# Estimates from a network trained on simulations (not first-principles results)

When orthorhombic GaCo$_7$Ni$_{18}$Pd$_7$Rh (space group Ama2) is calculated with ML-r2SCAN meta-GGA, the Poisson's ratio ν is 0.323.

We ran ML-r²SCAN+rVV10 on tetragonal CaSnBi$_2$ (space group P4/mmm) and found that its lowest plasmon excitation energy is 13.3 eV.